Estimates, from a fitted model

# ML-estimated highest Raman-active frequency [cm-1]
gallium lanthanum aluminum oxide (Ga4LaAl3O12): 840
AgI0.6F0.4: 240
CsSiAsO5: 1100
Fe2AlCa3BaAs5: 370
RbAl2O5: 940
sodium vanadium tungsten oxide (NaVWO6): 1000
intermetallic Sm6IrBi2: 150
gallium tin telluride (GaSnTe): 250
iron cerium germanide (FeCeGe): 250
MoS3: 550
Y2S3O9: 1100
Cu2MnSO6: 1200
Cd0.15Zn0.85O: 580
cobalt oxide (Co2O3): 670
Tb2Cl3N: 450
LaS3Tl3: 270